A machine-learned model estimated all of the following values to approximate the stated functional; they are not calculations or measurements. Some random noise has been added.

With exchange and correlation described by ML-r2SCAN+rVV10, the impurity-modified work of separation for Sb(0001) on TiSi(210) (FeB structure) with Cl at a dose of 2.7e14 cm^-2 where the two meet (remark: this method has passed no lab check, and failed one on pairs that react) is about 0.4 J/m².
For Na(110) bonded to bixbyite-type Sc2O3(110) with 6.6e14 F atoms per square centimetre in between (remark: not checked against measurements), the relaxed work of adhesion expected from ML-r2SCAN is about 1.18 J/m2.
Next is 4H-type SiC(10-10) coated with Rh(001), with O at 7.5 atoms per nm² at the boundary (remark: not checked against measurements), where ML-r2SCAN puts the relaxed separation energy per unit area at 1.9 J/m².
Applied to the 1NN complex of Ca at a site normally held by Al with a single Pt interstitial in LaAlO3, ML-HSE06 gives the pair binding strength (energy by which the neutral pair lies below its separate neutral constituents) as 4.8 eV.
ML-r2SCAN | a single Te atom replacing Si in the interfacial region of Ga (α-gallium)/Si(001) (remark: an idealized interface) | segregation energy (energy change on moving the dopant from inside the semiconductor to its most stable interface site) | -2.41 eV
The pair binding energy (energy of the isolated neutral defects minus that of the neutral pair) that ML-HSE06 assigns to a single Zr atom replacing Mg in the first coordination shell of a single Sc atom replacing Mg in rock-salt MgO is 0.77 eV.
Modelling an interstitial F atom at the boundary between Ge(001) and a film of Hf2Si (remark: an idealized interface) with ML-r2SCAN, one finds that the interface segregation energy (referenced to the dopant inside the semiconductor, negative if the best interface site attracts it) is about -2.04 eV.
The ML-HSE06 binding energy (separated minus paired, all defects neutral) for the Sb_Se substitutional defect immediately neighbouring a single S interstitial in bulk 2H-WSe2 is 0.3 eV.
Next is the Bi-on-S substitution immediately neighbouring an added Na atom on top of the layer in monolayer WS2, where ML-HSE06 puts the binding energy (energy released when two neutral defects form a neutral pair) at 2.12 eV.
Property: neutral-state binding energy; system: Ca occupying one In site and the As monovacancy side by side in InGaAs2; ML-HSE06 value: 1.76 eV.
The ML-r2SCAN+rVV10 functional places the impurity-modified work of separation for the Nb(110)/ZrO2(100) (polar orthorhombic hafnia structure) stack with 10.4 atoms of N per square nanometre between the layers (remark: this method failed a lab check: a work of adhesion's change between two substrates) at 2.4 J/m².
At the ML-HSE06 level, the defect-defect binding energy for interstitial Au adjacent to Mo at an interstitial site in rutile TiO2 (remark: all defects neutral) is about 1.6 eV.
System: the Ta2B/Si(001) heterointerface hosting a single Pt interstitial (remark: an idealized interface); functional: ML-r2SCAN; interface segregation energy: -2.3 eV.
Within ML-HSE06, the interstitial-to-cluster binding energy for the defect in silicon made by adding W at an interstitial site to a vacancy with two Te on neighbouring lattice sites (remark: all defects neutral) comes to 2.3 eV.
